Estimated by a model fitted to DFT

We ran estimated r2SCAN+rVV10 on rhombohedral LiRhO2(10-14) covered by P-AuBr(001) and found that its work of separation is 0.51 J/m².
We ran estimated r2SCAN+rVV10 on the Cu3Au(111)/Si-terminated V3Si(111) (A15 type) interface (remark: this method has passed no lab check, and failed one on pairs that react) and found that its work of separation is 3.25 J/m².
We ran estimated r2SCAN+rVV10 on the Pd(001)/Y-terminated YB2(11−21) (aluminium diboride type) interface (remark: this method has passed no lab check, and failed one on pairs that react) and found that its work of separation is 3.67 J/m².
When 1T'-MoTe2(001) covered by rhombohedral LiPb(01-12) is calculated with estimated r2SCAN+rVV10, the work of separation is 0.55 J/m².
We ran estimated r2SCAN+rVV10 on β-Mo2N(001) covered by cubic NbO(100) and found that its work of separation is 5.07 J/m².
When monoclinic CoGe(100) covered by fcc Pb(100) is calculated with estimated r2SCAN+rVV10, the work of separation is 1.56 J/m².
When Fm-3m NbN(100) on Fm-3m Xe(100) is calculated with estimated r2SCAN+rVV10 (remark: this method failed a lab check: work of separation), the work of separation is 0.29 J/m².
We ran estimated r2SCAN+rVV10 on cubic RuSi(100) covered by cubic ZrC(100) (remark: this method failed a lab check: work of separation) and found that its work of separation is 3.39 J/m².
When Fm-3m Ir(110) on Fm-3m Rh(111) is calculated with estimated r2SCAN+rVV10, the work of separation is 4.98 J/m².
When monoclinic Ni3Sn4(001) covered by orthorhombic Pt2Ge3(100) is calculated with estimated r2SCAN+rVV10, the work of separation is 2.66 J/m².
When Ca(001) on Ca-ended CaSnO3(010) (orthorhombic perovskite structure) is calculated with estimated r2SCAN+rVV10 (remark: this method failed a lab check: a work of adhesion's change between two substrates), the work of separation is 1.06 J/m².
When cubic BaZrO3(100) covered by cubic Ar(100) is calculated with estimated r2SCAN+rVV10, the work of separation is 0.17 J/m².
We ran estimated r2SCAN+rVV10 on Pm-3m FeCo(110) on Fm-3m Co2MnSi(111) and found that its work of separation is 4.44 J/m².
We ran estimated r2SCAN+rVV10 on P63/mmc Ti2AlC(0001) on P21/c La2Si2O7(001) (remark: this method failed a lab check: work of separation) and found that its work of separation is 1.91 J/m².
We ran estimated r2SCAN+rVV10 on tetragonal Ca4As2O(101) covered by hexagonal Li3As(10-10) and found that its work of separation is 1.03 J/m².
When hexagonal Ti(10-10) covered by CsCl-type TbZn(100) is calculated with estimated r2SCAN+rVV10, the work of separation is 3.26 J/m².
When B2 TbMg(111) covered by hexagonal NbSi2(10-11) is calculated with estimated r2SCAN+rVV10, the work of separation is 2.9 J/m².
When P63/mmc K3P(10-10) on I-42m Cu2CdGeSe4(103) is calculated with estimated r2SCAN+rVV10, the work of separation is 0.94 J/m².
When Pm-3n W(110) on Fd-3m Gd2Ti2O7(110) is calculated with estimated r2SCAN+rVV10 (remark: this method failed a lab check: work of separation), the work of separation is 1.99 J/m².
We ran estimated r2SCAN+rVV10 on the Au(111)/Pb-terminated PbTiO3(100) (tetragonal perovskite type) interface (remark: this method failed a lab check: a work of adhesion's change between two substrates) and found that its work of separation is 0.73 J/m².
We ran estimated r2SCAN+rVV10 on tetragonal NbP(001) covered by monoclinic TaAs2(10-1) and found that its work of separation is 3.31 J/m².
We ran estimated r2SCAN+rVV10 on orthorhombic CaCl2(110) covered by fcc Cu(111) (remark: this method failed a lab check: work of separation) and found that its work of separation is 0.45 J/m².
We ran estimated r2SCAN+rVV10 on P21/c Co2Al9(001) on I-42d CdSiAs2(101) (remark: this method failed a lab check: work of separation) and found that its work of separation is 1.24 J/m².
When orthorhombic HfSi2(021) covered by fcc Cu(110) is calculated with estimated r2SCAN+rVV10, the work of separation is 3.01 J/m².
When cubic TiC(100) covered by monoclinic Nb6C5(021) is calculated with estimated r2SCAN+rVV10, the work of separation is 2.56 J/m².
We ran estimated r2SCAN+rVV10 on P4/nmm Ba2OTe(001) on P63/mmc BN(0001) and found that its work of separation is 0.28 J/m².
We ran estimated r2SCAN+rVV10 on P21/m ZrTe3(001) on P63/mmc AuSn(10-10) and found that its work of separation is 0.57 J/m².
We ran estimated r2SCAN+rVV10 on orthorhombic InPO4(011) covered by rock-salt KF(100) and found that its work of separation is 0.55 J/m².
We ran estimated r2SCAN+rVV10 on P63/mmc V2AlC(0001) on Fm-3m Al(111) and found that its work of separation is 4.99 J/m².
We ran estimated r2SCAN+rVV10 on Pnma HfSi(110) on P63/mmc MoTe2(0001) (remark: this method failed a lab check: work of separation) and found that its work of separation is 0.64 J/m².
We ran estimated r2SCAN+rVV10 on scheelite-type ZrGeO4(001) covered by hexagonal Ti(0001) (remark: this method failed a lab check: work of separation) and found that its work of separation is 4.12 J/m².
We ran estimated r2SCAN+rVV10 on cubic K2O(111) covered by hexagonal WC(10-11) (remark: this method failed a lab check: work of separation) and found that its work of separation is 0.65 J/m².